Machine-learning estimates, not calculations

At the ML-estimated HSE06 level, the complex formed by a Zn substitutional and an Au substitutional (ZnSi–AuSi) in diamond cubic Si [#227] (remark: shallow levels aren't counted) shows a (+1/0) thermodynamic transition level below the conduction band edge of 1 eV.
According to ML-estimated HSE06, Cu on Al's site next to Y on Al's site in rhombohedral LaAlO3 [R-3c] (remark: shallow levels aren't counted) has a (+2/+1) thermodynamic transition level above the valence band edge of 0.22 eV.
According to estimated HSE06, the complex formed by a S atom occupying a N lattice site and a Mn atom occupying an Al lattice site (SN–MnAl) in wurtzite AlN [#186] (remark: shallow levels aren't counted) has a (+1/0) thermodynamic transition level above the valence band edge of 1.79 eV.
At the ML-estimated HSE06 level, the complex formed by a N atom occupying an As lattice site and an Al atom occupying a B lattice site (NAs–AlB) in cubic BAs shows a pair binding energy (Fermi energy at the conduction band edge, positive means attraction) of 1.1 eV.
At the surrogate HSE06 level, the complex formed by a Ge atom occupying a Ti lattice site and a Cd atom occupying a Sr lattice site (GeTi–CdSr) in antiferrodistortive SrTiO3 shows a pair binding energy ((Cd(Sr)–Ge(Ti))[0] formed from Cd(Sr)[0] + Ge(Ti)[0], positive means attraction) of -0.08 eV.
According to surrogate HSE06, N interstitial migration in polar orthorhombic HfO2 [#29] (charge state -3) has a migration barrier of 1.3 eV.
According to estimated HSE06, the complex formed by a Sc atom occupying an In lattice site and a Cd atom occupying an In lattice site (ScIn–CdIn) in ZB InP has a pair binding energy (Fermi energy at mid-gap, positive means attraction) of 0.01 eV.
At the ML-HSE06 level, the complex formed by an O-site vacancy and a Ga atom occupying a Cu lattice site (VO–GaCu) in cuprite (Cu2O) (remark: shallow levels aren't counted) shows a (+1/0) thermodynamic transition level above the valence band edge of 1.21 eV.
At the surrogate HSE06 level, the complex formed by a C interstitial and a Hf atom occupying a Ti lattice site (C(i)–Hf(Ti)) in rutile TiO2 shows a pair binding energy (neutral pair from neutral constituents, positive means attraction) of 0.09 eV.
According to ML-predicted HSE06, the complex formed by a Li interstitial and a B antisite on the N site (Li(i)–B(N)) in hexagonal BN has a pair binding energy (Fermi energy at the conduction band edge, positive means attraction) of 2.38 eV.
At the ML-estimated r2SCAN level, Fe migration by the interstitial mechanism in GeO2 [P42/mnm] (rutile, charge 0) shows a migration barrier of 0.39 eV.
At the estimated HSE06 level, the Ta–vacancy pair moving on the Ga sublattice in wurtzite GaN [#186] (charge state -1) shows a migration barrier of 2.62 eV.
According to estimated HSE06, Ga on Hf's site next to In on Zr's site in HfZrO4 [Pc] (an ordered alloy) (remark: shallow levels aren't counted) has a (−2/−4) thermodynamic transition level above the valence band edge of 5.41 eV.
According to estimated HSE06, the complex formed by a Cu interstitial and a Sc atom occupying an In lattice site (Cu(i)–Sc(In)) in cubic In2O3 has a pair binding energy ((Sc(In)–Cu(i))[+2] formed from Sc(In)[0] + Cu(i)[+2], positive means attraction) of 0.32 eV.
According to ML-predicted HSE06, the complex formed by a F atom occupying a S lattice site and a B atom occupying a W lattice site (FS–BW) in 2H-WS2 [#194] has a pair binding energy (Fermi energy at the valence band edge, positive means attraction) of 1.16 eV.
According to ML-predicted HSE06, Li migration by the interstitial mechanism in ZnS [F-43m] (zinc-blende, charge +1) has a migration barrier of 0.58 eV.
According to estimated HSE06, the complex formed by a Zr atom occupying a Si lattice site and a Cd atom occupying a Si lattice site (ZrSi–CdSi) in alpha-quartz SiO2 [#154] has a pair binding energy ((Cd(Si)–Zr(Si))[+1] formed from Cd(Si)[+1] + Zr(Si)[0], positive means attraction) of 0.51 eV.
According to surrogate HSE06, the complex formed by a B atom occupying an Y lattice site and an Ag atom occupying an Y lattice site (BY–AgY) in cubic Y2O3 has a pair binding energy ((Ag(Y)–B(Y))[−2] formed from Ag(Y)[−2] + B(Y)[0], positive means attraction) of 0.48 eV.
According to ML-HSE06, the complex formed by a Hf atom occupying a Sc lattice site and a Cl atom occupying an O lattice site (HfSc–ClO) in cubic Sc2O3 [#206] has a pair binding energy ((Cl(O)–Hf(Sc))[−1] formed from Cl(O)[0] + Hf(Sc)[−1], positive means attraction) of 0.71 eV.
According to ML-estimated r2SCAN, the Ta–vacancy pair moving on the Si sublattice in 3C-SiC [#216] (charge state +1) has a migration barrier of 5.71 eV.
At the surrogate r2SCAN level, the Lu–vacancy pair moving on the Ni sublattice in fcc Ni [#225] shows a migration barrier of 1.52 eV.
According to ML-predicted HSE06, the complex formed by an Al-site vacancy and a W atom occupying an Al lattice site (VAl–WAl) in theta-Al2O3 (remark: shallow levels aren't counted) has a (−2/−3) thermodynamic transition level above the valence band edge of 5.93 eV.
According to surrogate HSE06, the complex formed by interstitial Mo and a Ta atom occupying a Mo lattice site (Mo(i)–Ta(Mo)) in molybdenite (MoS2) [#194] has a pair binding energy ((Ta(Mo)–Mo(i))[0] formed from Ta(Mo)[−1] + Mo(i)[+1], positive means attraction) of 0.62 eV.
According to ML-HSE06, the complex formed by a C interstitial and a C atom occupying a N lattice site (C(i)–C(N)) in beta-Si3N4 has a pair binding energy (neutral pair from neutral constituents, positive means attraction) of 2.74 eV.